A fitted model's guesses for possibly hypothetical materials (not simulated directly)

- CaInAlSe$_4$ (Cmcm), 300 K: ML-DFT-r2SCAN phonon thermal conductivity of the isotopically pure crystal 3.04 W/(m·K)
- InGa$_3$Te$_6$As$_8$ (I-42m): ML-r2SCAN+rVV10 directionally averaged lattice thermal conductivity κ$_l$ at 300 K for a monoisotopic composition (Peierls–Boltzmann equation, r2SCAN) 2.87 W/(m·K)
- ZnSnAsP (I2$_1$2$_1$2$_1$): ML-DFT-r2SCAN directionally averaged lattice thermal conductivity κ$_l$ at 300 K for a monoisotopic composition (Peierls–Boltzmann equation, r2SCAN) 24.1 W/(m·K)
- Ba3CoRu2O9 (Cmcm), at 300 K: ML-r2SCAN+U phonon thermal conductivity of the isotopically pure crystal 3.4 W/(m·K)
- C$_7$H$_5$MgNO$_5$ (C2/m), 300 K: ML-DFT-r2SCAN phonon thermal conductivity of the isotopically pure crystal 3.8 W/(m·K)
- MgAl$_2$S$_4$ (Cmcm), 300 K: ML-r2SCAN+rVV10 phonon thermal conductivity of the isotopically pure crystal 9.3 W/(m·K)
- SrCd$_4$Te$_2$Se$_3$ (Cm), 300 K: ML-DFT-r2SCAN phonon thermal conductivity of the isotopically pure crystal 1.16 W/(m·K)
- CsCl$_2$F (R3m): ML-DFT-r2SCAN directionally averaged lattice thermal conductivity κ$_l$ at 300 K for a monoisotopic composition (Peierls–Boltzmann equation, r2SCAN) 0.78 W/(m·K)
- CdAl$_2$Te$_4$ (Pmm2), 300 K: ML-r2SCAN+rVV10 phonon thermal conductivity of the isotopically pure crystal 4.0 W/(m·K)
- Co2GaAlO4 (C2/m), temperature: 300: ML-DFT-r2SCAN directionally averaged lattice thermal conductivity κ$_l$ at 300 K for a monoisotopic composition (Peierls–Boltzmann equation, r2SCAN) 31.4 W/(m·K)
- NaCe$_3$GeS$_7$ (P6$_3$), temperature: 300: ML-r2SCAN+rVV10 directionally averaged lattice thermal conductivity κ$_l$ at 300 K for a monoisotopic composition (Peierls–Boltzmann equation, r2SCAN) 2.11 W/(m·K)
- MgZn$_4$O$_5$ (Imm2), 300 K: ML-DFT-r2SCAN phonon thermal conductivity of the isotopically pure crystal 32.1 W/(m·K)
- LiBi5Se8 (F-43m), at 300 K: ML-r2SCAN+rVV10 phonon thermal conductivity of the isotopically pure crystal 0.57 W/(m·K)
- GaSiO$_3$ (P2$_1$): ML-DFT-r2SCAN directionally averaged lattice thermal conductivity κ$_l$ at 300 K for a monoisotopic composition (Peierls–Boltzmann equation, r2SCAN) 2.56 W/(m·K)
- Gd6WO12 (R-3): ML-DFT-r2SCAN directionally averaged lattice thermal conductivity κ$_l$ at 300 K for a monoisotopic composition (Peierls–Boltzmann equation, r2SCAN) 4.2 W/(m·K)
- BeO (P6$_2$22): ML-r2SCAN+rVV10 directionally averaged lattice thermal conductivity κ$_l$ at 300 K for a monoisotopic composition (Peierls–Boltzmann equation, r2SCAN) 106 W/(m·K)